| Compound | Space group | Theory | Estimated VBM–CBM gap [eV] |
|---|---|---|---|
| Ta-Nb-W compound Ta₄Nb₂W₃ | I4/mmm, no. 139 | ML-r2SCAN meta-GGA | 0.0 |
| KAlAs2Se5 | R-3c | ML-r2SCAN meta-GGA | 1.5 |
| CuNiCoSnS₄ | P2, no. 3 | ML-r2SCAN+rVV10 | 0.2 |
| MgZnScAlS₅ | Cc, no. 9 | ML-r2SCANh | 2.8 |
| LaSbOP₂ | Pna2₁, no. 33 | ML-rev-vdW-DF2 | 0.2 |
| Fe₇Ta₃O₁₈ (iron tantalum oxide) | P312, no. 149 | ML-r2SCAN meta-GGA | 1.3 |
| Sc-Ni compound Sc₃Ni₂ | P3̄m1, no. 164 | ML-r2SCAN meta-GGA | 0.0 |
| Ta-Nb-Mo compound TaNbMo₂ | P4/mmm, no. 123 | ML-r2SCAN meta-GGA | 0.0 |